Every entry in this file is a machine-learned estimate of what the listed functional would return, not a calculated or measured result. Some random noise has been added.

System: the TiN(001)-on-TiO2(100) (rutile structure) interface carrying C at 0.15 monolayer coverage (remark: not checked against measurements); functional: ML-r2SCAN; relaxed work of separation (impurity left on the energetically preferred surface): 1.06 J/m².
Within ML-HSE06, the binding energy (energy released when two neutral defects form a neutral pair) for Sb on the N sublattice adjacent to one B atom in an interstitial position in wurtzite GaN comes to 0.24 eV.
Turning to an interstitial Al atom at the amorphous SrO/SiGe(001) interface (remark: an idealized interface; a learned potential made the glass), the ML-r2SCAN solute segregation energy (energy with the dopant at its preferred interface site less that with it in the semiconductor) amounts to -3.62 eV.
For a system consisting of the first-neighbour pair formed by P occupying one N site and Bi on the O sublattice in Si2N2O (Cmc21), the ML-HSE06 binding energy (cost of moving the two defects far apart, all species neutral) is about -0.24 eV.
The entry for Al substituting for Si at the boundary between Si(111) and a film of VIr (remark: an idealized interface) records the ML-r2SCAN dopant segregation energy (positive if the dopant prefers the semiconductor interior to every interface site) as -1.38 eV.
Note on TiAl(101) deposited over Ti impurities at 1.2e15 cm⁻² on X1 oxyorthosilicate-type La2SiO5(-101) (remark: not checked against measurements): work of adhesion (energy per area to part the interface into relaxed surfaces, leaving the impurity where the energy is lower) with ML-r2SCAN is 1.43 J/m2.
The binding energy (separated minus paired, all defects neutral) obtained with ML-HSE06 for a pair of adjacent defects in monolayer MoTe2 comprising an adsorbed Mo atom and an adsorbed O atom is 0.9 eV.
The value we adopt for the ML-r2SCAN interface segregation energy (lowest-energy interface site minus semiconductor bulk site) of the Sb_Si substitutional defect sitting between the HfRh film and the Si(111) surface (remark: an idealized interface) is about -0.9 eV.
The work of adhesion (energy per area to part the interface into relaxed surfaces, leaving the impurity where the energy is lower) for Pd(001) on Al2O3(11-20) (corundum structure) with 4.2e14 Ti atoms per square centimetre between them (remark: not checked against measurements), according to ML-r2SCAN, is 1.1 J/m².
In the ML-r2SCAN description of the Ag(111)/C49-type TiSi2(001) boundary decorated with a sheet density of 1.1e15 O atoms per cm² (remark: not checked against measurements), the film-substrate work of separation (including relaxation, with the impurity remaining on the surface where it is more stable) is 0.3 J/m².
ML-r2SCAN+rVV10 puts the relaxed separation energy per unit area for an interface holding Zr at an areal density of 9.2 nm^-2 between Cd(0001) and B-ended AlB2(0001) (aluminium diboride structure) (remark: this method has passed no lab check, and failed one on pairs that react) at 2.6 J/m2.
If ML-HSE06 is used for the complex formed when an extra Zr atom between lattice sites joins a vacancy decorated with three B on adjacent substitutional sites in Ge, the resulting interstitial trapping energy (energy before capture minus energy after, neutral charge states throughout) is 4.5 eV.
The entry for the Pt(111)-on-HfO2(-111) (baddeleyite structure) interface carrying 4.6e14 atoms/cm² of Al (remark: not checked against measurements) records the ML-r2SCAN relaxed work of separation as about 1.5 J/m2.
The short answer is that the ML-HSE06 complex binding energy (sum of the two neutral formation energies minus that of the neutral pair) for one Cr atom in an interstitial position next to an extra Ag atom between lattice sites in SiGe, ordered as zinc blende (the real alloy is random) is 0.7 eV.
